Machine-learning estimates, not calculations

When the Mn_Hf substitutional defect next to Y at a site normally held by Hf in monoclinic HfO2 is calculated with estimated HSE06 (remark: shallow levels aren't counted), the ε(-2/-3) − E_V is 3.15 eV.